Output of a DFT surrogate for real and hypothetical materials (not calculations):

[ML-r2SCAN+rVV10] tetragonal TlICl (I4/mmm, tetragonal): mean electron effective mass = 0.72 electron masses
[ML-r2SCAN+rVV10 with HSE06 band edges] triclinic HgAg2GeTeSe3 (P1, triclinic), Se antisite on the Hg site, under the most favorable growth conditions for the defect (remark: further charges may be stable): formation energy with Fermi level in mid gap = 1.18 eV
[an ML model of a dielectric-dependent hybrid + SOC] SrZr0.75Ti0.25O3/PbHfO3 interface on a (001) SrTiO3 substrate (remark: this method failed a lab check): hole barrier from the first layer into the second = -1.11 eV
[ML-HSE06 + SOC] Al0.625Ga0.375As0.8125Sb0.1875/In0.5625Ga0.4375As0.0625P0.9375 interface on a (110) GaAs substrate (remark: this method failed a lab check): hole barrier from the first layer into the second = 0.40 eV
[ML-r²SCAN] melt-quenched amorphous 50Al2O3·43Sc2O3·7Ta2O5 (remark: a learned potential made the glass): formation energy = -3.32 eV/atom
[ML-HSE06 + SOC] In0.5Al0.4375Ga0.0625As/InAsP (P fraction 0.6875) interface on a (001) Al0.9375Ga0.0625As0.375P0.625 substrate (remark: this method failed a lab check): hole barrier from the first layer into the second = 0.01 eV
[ML-HSE06] tetragonal Ni2KSe2 (I4/mmm, tetragonal): estimated band gap = 0.00 eV
[ML-r2SCAN+rVV10 with HSE06 band edges] ScRh3(111) [Pm-3m] contact on AgCoO2(0001) [P6_3/mmc] (remark: this method failed a lab check): electron barrier = 1.48 eV
[ML-r2SCAN with HSE06's shift] melt-quenched amorphous 49.6Al2O3·40SiO2·10.4Ta2O5 (remark: a learned potential made the glass; this method failed a lab check): estimated Tauc gap = 5.31 eV
[ML-r2SCAN+rVV10] trigonal Nb2Cu3N3S (P3m1, trigonal): shear modulus = 64 GPa
[ML-r2SCAN+rVV10 with HSE06 band edges] CuCl(110) [F-43m]/OsAs2(010) [Pnnm]: valence offset (film less substrate) = -0.01 eV
[ML-r²SCAN] a-HfSiO4 with a crystalline Cr3Hf overlayer, with 7 interfacial O atoms per nm² (remark: a learned potential made the glass): unrelaxed work of separation = 1.94 J/m²
[ML-r2SCAN+rVV10] triclinic C18H12N2O4 (P-1, triclinic): hole mass = 6.2 m_e
[ML-r²SCAN] hexagonal ZnPtPdMg3Na3 (P-6, hexagonal): estimated band gap = 0.00 eV
[ML-r2SCAN, quasi-harmonic to first order] tetragonal Pd3Fe13 (P4/mmm, tetragonal): mean linear thermal expansion at 300 K by r2SCAN = 11.9 10⁻⁶/K
[ML-r²SCAN] a-Zr61Ni33Y6 (remark: a learned potential made the glass; the modulus is about 15% above a fully relaxed glass's): Young's modulus = 70 GPa
[ML-r2SCAN+rVV10] rhombohedral Ag2TlSbBr6 (R-3, rhombohedral): mean electron effective mass = 0.70 electron masses
[ML-HSEsol] Mg11Sn4GeTe16 (P1): estimated band gap = 1.10 eV
[ML-r²SCAN] GaGe (Pnma): mean linear thermal expansion at 300 K = 13.4 ppm/K
[ML-r2SCAN+rVV10 with HSE06 band edges] MgBr2(0001) [P-3m1]/ZrO2(110) [Pca2_1], lattice match 2: valence offset (film less substrate) = -1.20 eV
[ML-PBEsol + SOC] trigonal Ta5Te2 (P-31m, trigonal): resistivity at 300 K = 111 μΩ cm
[ML-r2SCAN+rVV10] tetragonal Cu2Zn3Sb7As3 (P-42m, tetragonal): shear modulus = 25.4 GPa
[ML-HSE06] (110) orthorhombic CdMg2SSe2 surface (Cmc2_1, orthorhombic), from the bulk band edges: ionization potential = 6.90 eV
[ML-r²SCAN] tetragonal CuPt3Ca2Ge4 (P-4m2, tetragonal): formation energy = -0.74 eV per atom
[ML-r²SCAN] a-HfO2 with a crystalline Pd overlayer (remark: a learned potential made the glass): unrelaxed work of separation = 1.11 J/m²
[ML-r2SCAN+rVV10] trigonal SnZn15S16 (P3m1, trigonal): bulk modulus = 77 GPa
[ML-r²SCAN] tetragonal SnZn2As2Se (I-4m2, tetragonal), temperature: 300: mean lattice thermal conductivity with one isotope of each element at 300 K by the Boltzmann equation in r2SCAN = 14.8 W/(m K)
[ML-r2SCAN and r2SCAN+rVV10] Dy2S3 (Fddd): static dielectric constant = 14.2
[ML-r²SCAN] monoclinic Mg2Ge3Pb3O11 (C2/m, monoclinic), 300 K: isotopically pure lattice thermal conductivity = 1.24 W/(m K)
[ML-r²SCAN] (110) cubic cadmium(II) bromide surface (Fm-3m, cubic): surface energy = 0.15 J/m²
[ML-r2SCAN+rVV10] RbLi2Sb (Fm-3m): estimated band gap = 1.49 eV
[ML-r2SCAN+rVV10] Na7Al3In2Sb8 (Pm): hole mass = 0.45 m_e